Task: estimate the ML-r2SCAN with HSE06 band edges result for VAu2 deposited on Ge(001) (remark: this method failed a lab check).
Answer: Schottky barrier height for electrons 0.63 eV

Task: estimate the ML-r2SCAN with HSE06 band edges result for the point defect K_i in Gd3RuO7 [Cmc21] (in the growth that favours it most) (remark: further charges may be stable).
Answer: formation energy with the Fermi level at midgap 2.70 eV

Q: What does ML-r2SCAN+U give for a neutral V vacancy in Na7Ni5V6O24 [P-1] (V-rich)?
A: The E_form is 10.29 eV.

Task: estimate the ML-r2SCAN+rVV10 with HSE06 band edges result for Cmcm NiB(010) on F-43m InAs(110) (remark: this method failed a lab check).
Answer: Schottky barrier height for electrons -0.34 eV